Machine-learning estimates for known or invented materials (not first-principles results)

We ran ML-DFT (r2SCAN) on cubic Sn<sub>3</sub>Se<sub>4</sub> (No. 229) and found that its interband ε<sub>2</sub> at 3 eV is 19.
We ran ML-DFT (r2SCAN) on MgBi2ZrO6 (R3) and found that its estimated direct band gap deformation potential ∂E<sub>g</sub>,dir/∂ln V is 1.4 eV.
We ran ML-DFT (r2SCAN) on hexagonal La<sub>6</sub>RuZn<sub>2</sub> (No. 189) and found that its Re(ε) at 633 nm is -11.
When MoCuSn2 (P-3m1) is calculated with ML-DFT (r2SCAN), the 650 nm reflectance is 50 %.
When CsSmSiTe4 (P212121) is calculated with ML-r²SCAN+rVV10 and r²SCAN, the highest piezoelectric harvester figure of merit is 0.1 GPa.
When RePt13 (C2/m) is calculated with ML-DFT (r2SCAN), the mean atomic volume is 15 Å^3/atom.
When orthorhombic La<sub>2</sub>Co<sub>3</sub>PdGe<sub>4</sub> (No. 67) is calculated with ML-DFT (r2SCAN), the ħω_p (max) is 3.1 eV.
When tetragonal Ni<sub>8</sub>Pt (No. 139) is calculated with ML-DFT (r2SCAN), the product of bulk resistivity and mean free path (ρ<sub>0λ</sub>) along the optimal axis is 6.0 ×10⁻¹⁶ Ω m².